formula; space group; theory; remark; result
Hg2UBr6; #2; ML-HSE06; -; estimated band gap Eg 2.07 eV
Mn2Ti3O8; #12; ML-r2SCAN+U; without LO-TO splitting; highest phonon wavenumber at q = 0 (without LO–TO splitting) 690 cm-1